compound; theory; remark; ρ [g cm⁻³]
(Al0.68La0.32)2O3 glass; ML-r2SCAN+rVV10; a learned potential made the glass; 4.4
glassy Mo3Ta; ML-r²SCAN; a learned potential made the glass; 11.7
amorphous Sn53Ge31Zn9Ag7 oxide; ML-r2SCAN+rVV10; a learned potential made the glass; 5.9
Hf-Al-Ti-O glass (cation ratio Hf:Al:Ti = 42:37:21); ML-r2SCAN+rVV10; a learned potential made the glass; 6.4
amorphous Sn42Ge24Zr22Sr12 oxide; ML-r2SCAN+rVV10; a learned potential made the glass; 5.5
Si30.7Al5.9Pb5.4B3.2O3.8N51 glass; ML-r2SCAN+rVV10; a learned potential made the glass; 3.8
amorphous Zr67Si18Ta10Hf5 oxide; ML-r2SCAN+rVV10; a learned potential made the glass; 5.4
Zr-Ta-Y-O glass (cation ratio Zr:Ta:Y = 60:22:18); ML-r2SCAN+rVV10; a learned potential made the glass; 6.2
germanium-antimony-tellurium glass (14 at.% Ge, 72 at.% Sb and 14 at.% Te); ML-r2SCAN+rVV10; a learned potential made the glass; 6.0
Zn-Bi-Ta-O glass (cation ratio Zn:Bi:Ta = 42:40:18); ML-r2SCAN+rVV10; a learned potential made the glass; 7.8
amorphous Sc63Te19Ti18 oxide; ML-r2SCAN+rVV10; a learned potential made the glass; 4.3
amorphous Zr65Co20Ta15 oxide; ML-r2SCAN+rVV10; a learned potential made the glass; 6.0
glassy iron-lanthanum-silicon (64 at.% Fe, 21 at.% La and 15 at.% Si); ML-r²SCAN; a learned potential made the glass; 6.6
amorphous Sn45As22Se33; ML-r2SCAN+rVV10; a learned potential made the glass; 5.5
amorphous Ga54Al20Nb17Ti9 oxide; ML-r2SCAN+rVV10; a learned potential made the glass; 4.6
P-Si-Y-La-O glass (cation ratio P:Si:Y:La = 75:12:10:3); ML-r2SCAN+rVV10; a learned potential made the glass; 2.8
Si/La-doped HfO2 glass (13 cation % Si and 10 cation % La); ML-r2SCAN+rVV10; a learned potential made the glass; 8.2
IGTO glass (In:Sn:Ga = 41:38:21); ML-r2SCAN+rVV10; a learned potential made the glass; 6.5
glassy nickel-niobium-boron (70 at.% Ni, 16 at.% Nb and 14 at.% B); ML-r²SCAN; a learned potential made the glass; 8.7
Ta-Hf-Zr-Si-O glass (cation ratio Ta:Hf:Zr:Si = 74:14:9:3); ML-r2SCAN+rVV10; a learned potential made the glass; 7.5
Al26.2Lu11.6Ca5.2O47.3N9.7 glass; ML-r2SCAN+rVV10; a learned potential made the glass; 5.0
Si-Al-Ca-O glass (cation ratio Si:Al:Ca = 64:30:6); ML-r2SCAN+rVV10; a learned potential made the glass; 2.4
amorphous Ge42P13S45; ML-r2SCAN+rVV10; a learned potential made the glass; 3.5
amorphous Ir69Pt31 oxide; ML-r2SCAN+rVV10; a learned potential made the glass; 8.5
amorphous C69Co18B13; ML-r²SCAN; a learned potential made the glass; 5.3
glassy iron-hafnium-silicon (58 at.% Fe, 34 at.% Hf and 8 at.% Si); ML-r²SCAN; a learned potential made the glass; 10.7
amorphous Ti41Zr24Al21La14 oxide; ML-r2SCAN+rVV10; a learned potential made the glass; 4.6
amorphous Si84Ca9Al7 oxynitride with 50% N; ML-r2SCAN+rVV10; a learned potential made the glass; 2.8
ZTO glass (Zn:Sn = 74:26); ML-r2SCAN+rVV10; a learned potential made the glass; 6.0
amorphous La50W28Sb22 oxynitride with 32% N; ML-r2SCAN+rVV10; a learned potential made the glass; 6.5
Zr27.8La14.3O19.7N38.2 glass; ML-r2SCAN+rVV10; a learned potential made the glass; 5.7
amorphous Sc83Fe17 oxynitride with 50% N; ML-r2SCAN+rVV10; a learned potential made the glass; 4.0